Properties predicted by machine learning for possibly hypothetical materials (not calculations):

We ran ML-r²SCAN on Co2LaZr2 [I4/mmm] and found that its permittivity at 633 nm (ε1) is 2.4. We ran ML-r²SCAN on MgPd4Y [Cmmm] and found that its permittivity at 633 nm (ε1) is -2.6. We ran ML-r²SCAN on Ag6AlZn2 [C2/m] and found that its permittivity at 633 nm (ε1) is -15.0. We ran ML-r²SCAN on Mg8Ag4Sn9Au3 [Cmme] and found that its permittivity at 633 nm (ε1) is -13.2. When MnNiSb2 [P-3m1] is calculated with ML-r²SCAN, the permittivity at 633 nm (ε1) is -6.7. We ran ML-r²SCAN on InLa2Ni2 [Pbam] and found that its permittivity at 633 nm (ε1) is -1.8. We ran ML-r²SCAN on Mg2Ir5Ga4 [Immm] and found that its permittivity at 633 nm (ε1) is -1.6. When Au4CuLiSb4Zr4 [R-3m] is calculated with ML-r²SCAN, the permittivity at 633 nm (ε1) is 9.0. We ran ML-r²SCAN on AuGa4La2Pt [Amm2] and found that its permittivity at 633 nm (ε1) is -0.4. We ran ML-r²SCAN on TlGaCu24Bi3As3 [Im-3m] and found that its permittivity at 633 nm (ε1) is -7.7. We ran ML-r²SCAN on As6SnSb [I4/mmm] and found that its permittivity at 633 nm (ε1) is -21.1. When La4Si4Ni3RuO4 [Imm2] is calculated with ML-r²SCAN, the permittivity at 633 nm (ε1) is 5.8. When Sr2ScSAs4 [P2/m] is calculated with ML-r²SCAN, the permittivity at 633 nm (ε1) is 3.1. When InLaNd [P-62m] is calculated with ML-r²SCAN, the permittivity at 633 nm (ε1) is -2.6. We ran ML-r²SCAN on MoRh6V [P-6m2] and found that its permittivity at 633 nm (ε1) is 4.1. When LaFe2Si3Ni2Au2 [Pm] is calculated with ML-r²SCAN, the permittivity at 633 nm (ε1) is 0.6. When Al26Nb2Ru7Ti10 [R-3m] is calculated with ML-r²SCAN, the permittivity at 633 nm (ε1) is 0.6. When CaMg4Ag5 [P4/mmm] is calculated with ML-r²SCAN, the permittivity at 633 nm (ε1) is -18.1. When AgAl4Ba2Ga21Mg2 [Pm] is calculated with ML-r²SCAN, the permittivity at 633 nm (ε1) is -25.2. We ran ML-r²SCAN on Mn8Ag8Pd21Au12 [Imm2] and found that its permittivity at 633 nm (ε1) is -5.4. We ran ML-r²SCAN on Co2HfAl [Fm-3m] and found that its permittivity at 633 nm (ε1) is 11.3. When LaPd2Ga9 [P21/c] is calculated with ML-r²SCAN, the permittivity at 633 nm (ε1) is -10.7. When AuTiV [P63/mmc] is calculated with ML-r²SCAN, the permittivity at 633 nm (ε1) is 3.6. When Ag3F6Se [Cmc21] is calculated with ML-r2SCAN+rVV10, the permittivity at 633 nm (ε1) is 2.6. We ran ML-r²SCAN on Cu2MgRhSc4 [R-3m] and found that its permittivity at 633 nm (ε1) is -1.9. When MgZn2Si2Ag4 [C2/m] is calculated with ML-r²SCAN, the permittivity at 633 nm (ε1) is -4.7. We ran ML-r²SCAN on Ag2Au8Al3 [Cmmm] and found that its permittivity at 633 nm (ε1) is -20.4. When Al5Pd2Zr [I4/mmm] is calculated with ML-r²SCAN, the permittivity at 633 nm (ε1) is 4.0. We ran ML-r²SCAN on LaAu3Si2 [Cmcm] and found that its permittivity at 633 nm (ε1) is 2.6. We ran ML-r²SCAN on Ca3Cu2Ge4 [C2/m] and found that its permittivity at 633 nm (ε1) is 5.6. We ran ML-r²SCAN on InIr2Sc3 [P4/mmm] and found that its permittivity at 633 nm (ε1) is -2.0. When In15Ir2Mg10Ni3Sc15 [P1] is calculated with ML-r²SCAN, the permittivity at 633 nm (ε1) is -2.0.